Learned estimates of DFT results for real and hypothetical materials (not first-principles results)

When the neutral V_Se defect in tetragonal Zn₄TeSe₃ (space group No. 121) is calculated with ML-r2SCAN+rVV10, the net moment change per monovacancy (ΔM_vac) is 0.00 Bohr magnetons.
We ran ML-r2SCAN+rVV10 on the neutral V_Te defect in tetragonal Ag₂MgGeTe₄ (space group No. 82) and found that its net moment change per monovacancy (ΔM_vac) is 0.00 Bohr magnetons.
When the neutral v_N defect in orthorhombic CoV₂N₂ (space group No. 44) is calculated with ML-r²SCAN, the net moment change per monovacancy (ΔM_vac) is 0.01 Bohr magnetons.
When the neutral V_O defect in trigonal BiRu₂O₆ (space group No. 162) is calculated with ML-r²SCAN, the net moment change per monovacancy (ΔM_vac) is 0.03 Bohr magnetons.